tellurium (Fd-3m, #227), Te hopping between interstitial positions, path: the easiest
functional: ML-r2SCAN on a learned potential's paths
migration energy: 0.01 eV

cobalt(0001)/Ca-ended calcium titanate (010) stack
functional: ML-r2SCAN+rVV10 with HSE06 band edges
n-type Schottky barrier: 0.88 eV

ordered MgTe0.2S0.8 (R3m, #160), T/K = 300
functional: ML-r2SCAN+rVV10
lattice thermal conductivity without isotope scattering: 12.4 W m-1 K-1

amorphous Zn51W21Ge19Si9 oxide
functional: ML-r2SCAN with HSE06's shift
remark: a learned potential made the glass; this method failed a lab check
predicted E_g (Tauc): 4.19 eV